Machine-learning estimates for possibly hypothetical materials.

* In2CaO4 (P2_1): ML-DFT (r2SCAN) ε_inf 4.1
* Sn3Be3Cs6As3P17 (Cc): ML-r2SCAN and r2SCAN+rVV10 ε_inf 7.0